* Ba3Mg2P4 (No. 12): ML-r2SCAN+rVV10 (remark: without LO-TO splitting) maximum zone-center phonon frequency (no LO-TO splitting) 407 cm⁻¹
* Ce2In3P4N3 (No. 146): ML-HSEsol (remark: without LO-TO splitting) maximum zone-center phonon frequency (no LO-TO splitting) 796 cm⁻¹
* Na8HfO6 (No. 148): ML-DFT-r2SCAN (remark: without LO-TO splitting) maximum zone-center phonon frequency (no LO-TO splitting) 565 cm⁻¹
* CaFIn2 (No. 63): ML-DFT-r2SCAN (remark: without LO-TO splitting) maximum zone-center phonon frequency (no LO-TO splitting) 274 cm⁻¹
* SrSe (Fm-3m): ML-r2SCAN+rVV10 (remark: without LO-TO splitting) maximum zone-center phonon frequency (no LO-TO splitting) 141 cm⁻¹
* Pd3SnO8 (No. 14): ML-DFT-r2SCAN (remark: without LO-TO splitting) maximum zone-center phonon frequency (no LO-TO splitting) 703 cm⁻¹
* Sr21Mg3InFe7N24 (No. 8): ML-DFT-r2SCAN (remark: without LO-TO splitting) maximum zone-center phonon frequency (no LO-TO splitting) 764 cm⁻¹
* KTlSb2O8 (No. 15): ML-DFT-r2SCAN (remark: without LO-TO splitting) maximum zone-center phonon frequency (no LO-TO splitting) 810 cm⁻¹